# Approximate values from a learned model for known or invented materials

orthorhombic KHo₂CuSe₄ (Cmcm, #63) by ML-r²SCAN+rVV10 and r²SCAN → Eb (hole polaron) 40 meV
orthorhombic Li₃IrH₆ (Pnma, #62) by ML-r²SCAN → Eb (hole polaron) 261 meV
orthorhombic La₃SiN₄F (Pnma, #62) by ML-r²SCAN → Eb (hole polaron) 146 meV
BeNbZnN3 (P-1) by ML-r²SCAN → Eb (hole polaron) 105 meV
trigonal magnesium dibromide (P3̄m1, #164) by ML-r²SCAN+rVV10 and r²SCAN → Eb (hole polaron) 136 meV
Cd2GaVN4 (I-4) by ML-r²SCAN → Eb (hole polaron) 69 meV
orthorhombic La₃GeN₄F (Pnma, #62) by ML-r²SCAN → Eb (hole polaron) 133 meV
orthorhombic RbNiAsS₄ (Fmm2, #42) by ML-r²SCAN+rVV10 and r²SCAN → Eb (hole polaron) 64 meV
Rb4Sb6Te5Se9S3 (Cmc21) by ML-r²SCAN+rVV10 and r²SCAN → Eb (hole polaron) 34 meV
monoclinic magnesium metasilicate (C2/c, #15) by ML-r²SCAN → Eb (hole polaron) 455 meV
orthorhombic lanthanum tungsten nitride (Cmcm, #63) by ML-r²SCAN → Eb (hole polaron) 92 meV
C14H11CrNO2 (P-1) by ML-r²SCAN → Eb (hole polaron) 127 meV
monoclinic Cu₂CdCTeS₃ (Cm, #8) by ML-r²SCAN → Eb (hole polaron) 19 meV
Er3GaS6 (Cmc21) by ML-r²SCAN+rVV10 and r²SCAN → Eb (hole polaron) 63 meV
Nd2Hf2O5S2 (I4/mmm) by ML-r²SCAN → Eb (hole polaron) 137 meV
Bi2TeSe2 (R3m) by ML-r²SCAN+rVV10 and r²SCAN → Eb (hole polaron) 11 meV
monoclinic AlSe₂ (C2/m, #12) by ML-r²SCAN+rVV10 and r²SCAN → Eb (hole polaron) 32 meV
tetragonal NaCsSe (P4/nmm, #129) by ML-r²SCAN → Eb (hole polaron) 101 meV
CsDyGeS4 (P212121) by ML-r²SCAN+rVV10 and r²SCAN → Eb (hole polaron) 93 meV
orthorhombic BaMgO₂ (Pnma, #62) by ML-r²SCAN → Eb (hole polaron) 310 meV
Mg3ZnCu12O16 (P31c) by ML-r²SCAN → Eb (hole polaron) 105 meV
tetragonal ordered CuIn₀.₅Al₀.₅Se₂ (I4̄, #82) by ML-r²SCAN → Eb (hole polaron) 14 meV
Sr2ZnZrSe5 (Cmc21) by ML-r²SCAN+rVV10 and r²SCAN → Eb (hole polaron) 44 meV
trigonal CaNi₂Se₃ (P3̄m1, #164) by ML-r²SCAN → Eb (hole polaron) 14 meV
triclinic CeZr₃O₈ (P1, #1) by ML-r²SCAN → Eb (hole polaron) 253 meV
rhombohedral Sr₂AuAs (R3̄m, #166) by ML-r²SCAN+rVV10 and r²SCAN → Eb (hole polaron) 28 meV
Ga5As3S3 (Pmm2) by ML-r²SCAN → Eb (hole polaron) 24 meV
tetragonal ordered Mg₀.₂₅Cd₀.₂₅Zn₀.₅Se (I4̄2m, #121) by ML-r²SCAN+rVV10 and r²SCAN → Eb (hole polaron) 32 meV
CsRbCd2Sb2 (P-3m1) by ML-r²SCAN+rVV10 and r²SCAN → Eb (hole polaron) 9 meV
orthorhombic YAsS₃ (Pna2₁, #33) by ML-r²SCAN → Eb (hole polaron) 39 meV
monoclinic AgMgGaTe₃ (Cm, #8) by ML-r²SCAN+rVV10 and r²SCAN → Eb (hole polaron) 14 meV
Ca3Ta2O (I-43d) by ML-r²SCAN+rVV10 and r²SCAN → Eb (hole polaron) 26 meV